Within ML-DFT-r2SCAN, La$_{3}$Tm$_{10}$In$_{14}$Ni$_{4}$Pd$_{9}$ (space group Im$\bar{3}$m, No. 229) is found to have a density of electronic states at ε$_{F}$ of 0.443 per eV per atom.

Within ML-DFT-r2SCAN, La5Mg6U10Ga3 (space group Pbcn) is found to have a density of electronic states at ε$_{F}$ of 1.03 per eV per atom.